Crystal, Space group, Case, Method, Remark, Result
cubic Si(100) covered by hexagonal In2Se3(10-10), -, -, ML-r²SCAN+rVV10, this method failed a lab check, interface separation energy 1.34 J m-2
HgAs2S4, No. 14, "(10-1) facet, from the bulk band edges", ML-DFT-HSE06, -, ionization potential 6.24 eV
amorphous Si70Pt11W9B10, -, -, ML-DFT-r2SCAN, a learned potential made the glass; the modulus is about 15% above a fully relaxed glass's, Young modulus 115 GPa
Ti2RhAuCu2Al2, No. 115, -, ML-DFT-r2SCAN, -, plasma frequency ω_p 2.87 eV
PbHfO3/Ba0.5Pb0.5Sn0.5Ti0.5O3 on SrGeO3(001), -, -, an ML model of a dielectric-dependent hybrid + spin-orbit coupling, this method failed a lab check, electron barrier from PbHfO3 into Ba0.5Pb0.5Sn0.5Ti0.5O3 0.38 eV
CaAuAl, No. 186, "diffusion of interstitial calcium, path: the easiest", ML-r²SCAN on a learned potential's paths, -, diffusion barrier 0.50 eV
1L-HfS2/RhTe2 interface, -, -, ML-r²SCAN+rVV10 with HSE06 band edges, this method failed a lab check, Schottky barrier to the conduction band 0.33 eV
R-3m TlErS2(0001) on Pm-3m SrZrO3(100), -, -, ML-r²SCAN+rVV10 with HSE06 band edges, 4f levels left out, hole barrier from TlErS2 into SrZrO3 2.16 eV